Surrogate-model predictions

[ML-r2SCAN+rVV10] P4/mcc NbTe4(100) on Pm-3n Mo3Si(110): work per unit area to separate the interface into two free surfaces = 2.64 J m-2
[ML-r2SCAN+rVV10] BaTiO3(110) (P4mm)/Sr2Sn(100) (Pnma) interface: work per unit area to separate the interface into two free surfaces = 1.05 J m-2
[ML-r2SCAN+rVV10] FeNi3(100) (Pm-3m)/Cu6Sn5(001) (C2/c) interface: work per unit area to separate the interface into two free surfaces = 3.1 J m-2
[ML-r2SCAN+rVV10] I4/mmm HfH2(101) on I4/mmm NbPd3(101): work per unit area to separate the interface into two free surfaces = 2.96 J m-2
[ML-r2SCAN+rVV10] TiN(100) (Fm-3m)/CrB(010) (Cmcm) interface: work per unit area to separate the interface into two free surfaces = 5.64 J m-2
[ML-r2SCAN+rVV10] Ni(001) on KCl(110) (rock salt structure) (remark: this method failed a lab check: a work of adhesion's change between two substrates): reversible work per unit area to separate the interface into two free surfaces = 0.62 J m-2
[ML-r2SCAN+rVV10] MgH2(100) (P42/mnm)/LiBr(100) (Fm-3m) interface: work per unit area to separate the interface into two free surfaces = 0.19 J m-2
[ML-r2SCAN+rVV10] HfMo2(110) (Fd-3m)/ZnAl2Se4(001) (I-4) interface (remark: this method failed a lab check: work of separation): work per unit area to separate the interface into two free surfaces = 2.34 J m-2
[ML-r2SCAN+rVV10] P21/m MoTe2(001) on Im-3m Fe(111): work per unit area to separate the interface into two free surfaces = 1.55 J m-2
[ML-r2SCAN+rVV10] RuO2(101) (P42/mnm)/BaI2(001) (Pnma) interface (remark: this method failed a lab check: work of separation): work per unit area to separate the interface into two free surfaces = 0.69 J m-2
[ML-r2SCAN+rVV10] LaMg(100) (Pm-3m)/Hf3Si2(111) (P4/mbm) interface: work per unit area to separate the interface into two free surfaces = 2.47 J m-2
[ML-r2SCAN+rVV10] MoC(10-10) (P-6m2)/MoN(11-20) (P63mc) interface: work per unit area to separate the interface into two free surfaces = 4.08 J m-2
[ML-r2SCAN+rVV10] Im-3m W(100) on Fm-3m NdSe(100): work per unit area to separate the interface into two free surfaces = 2.36 J m-2
[ML-r2SCAN+rVV10] YZn(100) (Pm-3m)/HoAs(100) (Fm-3m) interface: work per unit area to separate the interface into two free surfaces = 1.93 J m-2
[ML-r2SCAN+rVV10] P63/mmc Ti2GaN(0001) on Fm-3m SrF2(111) (remark: this method failed a lab check: work of separation): work per unit area to separate the interface into two free surfaces = 0.64 J m-2
[ML-r2SCAN+rVV10] P63/mmc Mg(0001) on C2/m In2Ge2O7(110) (remark: this method failed a lab check: work of separation): work per unit area to separate the interface into two free surfaces = 2.07 J m-2
[ML-r2SCAN+rVV10] BaZnO2(10-10) (P3121)/InSb(110) (F-43m) interface: work per unit area to separate the interface into two free surfaces = 1.03 J m-2
[ML-r2SCAN+rVV10] Re(10-10) (P63/mmc)/Ge(100) (Fd-3m) interface (remark: this method failed a lab check: work of separation): work per unit area to separate the interface into two free surfaces = 3.14 J m-2
[ML-r2SCAN+rVV10] Fm-3m Ir2P(110) on I-42d MgGeP2(100) (remark: this method failed a lab check: work of separation): work per unit area to separate the interface into two free surfaces = 2.48 J m-2
[ML-r2SCAN+rVV10] HoRh(110) (Pm-3m)/Hf5Al3N(10-10) (P63/mcm) interface: work per unit area to separate the interface into two free surfaces = 3.24 J m-2
[ML-r2SCAN+rVV10] C(111) (Fd-3m)/OsSb2(010) (Pnnm) interface: work per unit area to separate the interface into two free surfaces = 3.1 J m-2
[ML-r2SCAN+rVV10] NiGe(001) (Pnma)/TiAl3(112) (I4/mmm) interface: work per unit area to separate the interface into two free surfaces = 2.65 J m-2
[ML-r2SCAN+rVV10] P42/mnm SnO2(100) on R-3 Y6WO12(01-12): work per unit area to separate the interface into two free surfaces = 1.34 J m-2
[ML-r2SCAN+rVV10] TlCl(100) (Pm-3m)/Si(100) (Fd-3m) interface: work per unit area to separate the interface into two free surfaces = 0.55 J m-2
[ML-r2SCAN+rVV10] Cmcm Ta3N5(110) on Pnma K2SO4(100): work per unit area to separate the interface into two free surfaces = 0.71 J m-2
[ML-r2SCAN+rVV10] P6222 NbSi2(0001) on Pm-3m LaMg(111): work per unit area to separate the interface into two free surfaces = 2.43 J m-2
[ML-r2SCAN+rVV10] TiAl(001) (P4/mmm)/BaO2(001) (I4/mmm) interface (remark: this method failed a lab check: work of separation): work per unit area to separate the interface into two free surfaces = 6.56 J m-2
[ML-r2SCAN+rVV10] Fd-3m ZnCr2O4(100) on Pm-3m KTaO3(100): work per unit area to separate the interface into two free surfaces = 1.56 J m-2
[ML-r2SCAN+rVV10] P63/mmc NiSb(10-10) on C2/c Ta6S(10-1): work per unit area to separate the interface into two free surfaces = 2.5 J m-2
[ML-r2SCAN+rVV10] Ti3AlC(100) (Pm-3m)/V2AlC(0001) (P63/mmc) interface: work per unit area to separate the interface into two free surfaces = 4.67 J m-2
[ML-r2SCAN+rVV10] WB(001) (I41/amd)/TaON(100) (P21/c) interface (remark: this method failed a lab check: work of separation): work per unit area to separate the interface into two free surfaces = 1.64 J m-2
[ML-r2SCAN+rVV10] I-4 Zr3Te(110) on P63/mmc Zr3Al3C5(0001): work per unit area to separate the interface into two free surfaces = 3.73 J m-2